Machine-learning estimates, not calculations

| compound | space group | system | functional | result |
|---|---|---|---|---|
| ZnSe | F-43m | interstitial W atom carrying total charge 0, zinc-blende | surrogate HSE06 | migration enthalpy 1.22 eV |
| cubic BN | - | -1 state of substitutional Cl on the N sublattice diffusing with a N vacancy | ML-estimated r2SCAN | long-range migration barrier 7.39 eV |
| zinc-blende BAs | - | Zr atom at an interstitial site with charge +1 | surrogate r2SCAN | kinetic barrier to long-range diffusion 3 eV |
| diamond-cubic carbon | Fd-3m | vacancy-mediated vanadium diffusion on the carbon sublattice, neutral | surrogate r2SCAN meta-GGA | migration barrier 7.89 eV |
| Sc2O3 | Ia-3 | antimony migration by the vacancy mechanism, bixbyite, on Sc's site, paired with a vacancy of Sc, charge -1 | ML-estimated r2SCAN | diffusion barrier 3.05 eV |
| GaAs | F-43m | +2 state of Cd_int, zinc-blende | surrogate r2SCAN | diffusion barrier 0.59 eV |
| ZrO2 | P21/c | migration of interstitial chromium, monoclinic, charge +6 | estimated HSE06 | migration energy 2.1 eV |
| WS2 | P63/mmc | P migration by the interstitial mechanism, bulk 2H, charge -1 | surrogate r2SCAN | migration barrier 1 eV |
| GaN | P63mc | mobile interstitial Ag with charge +1, wurtzite | surrogate r2SCAN | migration barrier 0.78 eV |
| litharge-type SnO | - | interstitial Ge atom with charge -2 | estimated r2SCAN | diffusion barrier 0.95 eV |
| CaF2 | Fm-3m | Sb migration by the interstitial mechanism, fluorite-type, charge -1 | ML-estimated r2SCAN | long-range migration barrier 0.7 eV |
| InGaZnO4 | P2/m | mobile interstitial Fe, q = +1, ordered crystalline | ML-predicted r2SCAN | migration barrier 0.37 eV |
| HfO2 | Pca21 | W on interstitial sites in charge state +4, polar orthorhombic | ML-predicted r2SCAN | migration barrier 2.56 eV |
| Y3Al5O12 | Ia-3d | interstitial tungsten diffusion, garnet, charge +4 | ML-predicted r2SCAN | diffusion barrier 1.59 eV |
| InGaAs2 | - | interstitial Si atoms carrying total charge 0, ordered zinc-blende | ML-HSE06 | rate-limiting migration barrier 0.58 eV |
| Si2N2O | Cmc21 | Co migration by the interstitial mechanism, orthorhombic, charge +3 | ML-predicted r2SCAN | migration energy 0.68 eV |
| TiO2 | P42/mnm | Mn atom at an interstitial site with charge +2, rutile | ML-HSE06 | diffusion barrier 1.17 eV |
| Al2O3 | R-3c | As_O with a neighbouring V_O with charge +1, corundum | ML-r2SCAN | hopping barrier for long-range diffusion 2.89 eV |
| GaSb | - | interstitial S atoms with charge 0, zinc-blende | estimated r2SCAN | migration energy 0.84 eV |
| In2O3 | - | interstitial P atom in the +3 charge state, bixbyite | surrogate HSE06 | hopping barrier for long-range diffusion 1.51 eV |
| bcc Mo | - | In_Mo bound to a nearest-neighbour Mo vacancy | estimated r2SCAN | rate-limiting migration barrier 1.71 eV |
| AlN | - | +4 state of C(i), wurtzite | estimated r2SCAN | migration barrier 1.84 eV |
| TiSi2 | - | H_Ti–V_Ti complex, C54 | ML-predicted r2SCAN | activation energy for migration 2.29 eV |
| ZnO | - | Si atom at an interstitial site with charge +2, wurtzite | surrogate r2SCAN | kinetic barrier to long-range diffusion 1 eV |
| Ga2O3 | C2/m | Co in interstitial configuration in the 0 charge state, β-phase | ML-HSE06 | migration barrier 0.06 eV |
| SiC | P63mc | La migration by the vacancy mechanism, 4H, on C's site, paired with a vacancy of C, charge +3 | estimated r2SCAN | migration barrier 5.45 eV |
| bulk 2H-molybdenum disulfide | - | vanadium hopping between interstitial positions, charge state +2 | ML-r2SCAN meta-GGA | migration barrier 1.39 eV |
| TaN | P-6m2 | Zn_N with a neighbouring V_N, WC-type | surrogate r2SCAN | kinetic barrier to long-range diffusion 4.74 eV |
| YF3 | Pnma | migration of interstitial Ca, orthorhombic, charge +2 | ML-predicted r2SCAN | migration energy 1.6 eV |
| zinc-blende InP | - | Au interstitial in charge state +1 | ML-estimated r2SCAN | activation energy for migration 0.65 eV |
| NiSi2 | Fm-3m | Pd on Si moving with a neighbouring V_Si, fluorite-type | ML-r2SCAN | migration energy 1.93 eV |
| wurtzite BeO | - | Ge interstitial in the +2 charge state | surrogate HSE06 | migration energy 1.41 eV |